According to ML-r2SCAN, Ba2Rh3Si5 (Ibam) has a states at the Fermi level of 0.48 per eV per atom. At the ML-r2SCAN level, CaRu2 (P6/mmm) shows a states at the Fermi level of 0.9 per eV per atom. According to ML-r2SCAN, Ba4Sc2Mn9Ir3 (Cmmm) has a states at the Fermi level of 0.58 per eV per atom. At the ML-r2SCAN level, CaRh2Ga5 (Immm) shows a states at the Fermi level of 0.40 per eV per atom. At the ML-r2SCAN level, Ni4Ge3Sn (Pm) shows a states at the Fermi level of 0.33 per eV per atom. According to ML-r2SCAN, LaMn3Pd12 (P4/mmm) has a states at the Fermi level of 0.70 per eV per atom. According to ML-r2SCAN+rVV10, CoNiSb6 (C2/m) has a states at the Fermi level of 0.40 per eV per atom. At the ML-r2SCAN level, Au5ZnF6 (P-1) shows a states at the Fermi level of 0.17 per eV per atom. According to ML-r2SCAN+rVV10, TiCuSn2TeSe3 (R3) has a states at the Fermi level of 0.30 per eV per atom. At the ML-r2SCAN level, W2FePtN (P4/mmm) shows a states at the Fermi level of 0.53 per eV per atom. At the ML-r2SCAN level, CsMnUS3 (Cmcm) shows a states at the Fermi level of 0.23 per eV per atom. According to ML-r2SCAN, IrCo2Ni3 (P2_1/m) has a states at the Fermi level of 0.9 per eV per atom.